Estimates, from a fitted model

# ML-estimated volume per atom V₀ [Å³/atom]; ML-estimated thermal conductivity [W/(m K)]; ML-estimated polycrystalline bulk modulus [GPa]; ML-estimated hardness [GPa]; ML-estimated linear thermal expansion coefficient [10⁻⁶/K]
CdCe4HgSb4Se4: 27.7 0.75 56 2.8 14.0
K2P2Si: 27.0 2.31 24.8 2.4 24.8
NaRbTe: 36.8 1.08 17.3 0.60 33.1
YMnCo0.75Rh0.25: 17.81 3.09 89 4.9 12.6
CsFeH2O9S2: 13.30 2.31 32.3 3.2 15.9
Nd2Ni7Si4: 14.30 14.4 141 8 11.9
O14Sn15Te3: 20.9 1.91 34.0 2.5 15.1
Ba2Ag2GeTe3O11: 16.50 0.82 48.9 3.7 15.8